These calculated values have been blurred a little, so none is exact

wurtzite GaN (P6₃mc), vacancy on the N sublattice adjacent to an Al dopant on a Ga site by approximate HSE06 hybrid DFT -> (+1/0) charge transition level above the VBM 3.21 eV
α-Al₂O₃ (R3̄c), vacancy on the Al sublattice adjacent to a Zn dopant on an Al site by approximate HSE06 hybrid DFT (remark: Zn_Al–v_Al(-4) may not be converged; Zn_Al–v_Al can rearrange into a lower defect) -> (-3/-4) charge transition level above the VBM 2.94 eV
monoclinic HfO₂, H interstitial adjacent to a Sc dopant on a Hf site by approximate HSE06 hybrid DFT -> (0/-2) charge transition level above the VBM 4.36 eV
α-quartz SiO2 (P3221), S on O's site next to Sn on Si's site by approximate HSE06 hybrid DFT -> (+1/0) charge transition level above the VBM 1.47 eV
c-In₂O₃, F interstitial adjacent to a Ga dopant on an In site by approximate HSE06 hybrid DFT (remark: Ga_In–F_i(+2) can rearrange into a lower defect; Ga_In–F_i(+1) can rearrange into a lower defect; Ga_In–F_i(+1) is lower with its parts further apart; Ga_In–F_i can rearrange into a lower defect) -> (+2/+1) charge transition level above the VBM 0.17 eV
monoclinic ZrO₂ (P2₁/c), N dopant on an O site adjacent to a Mg dopant on a Zr site by approximate HSE06 hybrid DFT -> (+1/0) charge transition level above the VBM 2.43 eV
zinc-blende Si₀.₅Ge₀.₅, H interstitial adjacent to an As dopant on a Si site, ordered alloy by approximate HSE06 hybrid DFT (remark: As_Si–H_i(0) can rearrange into a lower defect; As_Si–H_i can rearrange into a lower defect) -> (+2/0) charge transition level above the VBM 0.15 eV
diamond cubic Si (Fd3̄m), substitutional Se impurity adjacent to a substitutional Se impurity by approximate HSE06 hybrid DFT -> (+2/+1) charge transition level above the VBM 0.95 eV